A (100)-oriented surface of Mo3Ni in #223 was studied in ML-r2SCAN meta-GGA, where its E_vac − EF equals 4.4 eV. The (101) surface of La5YGe4 in I4/mcm was studied in ML-r2SCAN meta-GGA, where its E_vac − EF equals 2.8 eV.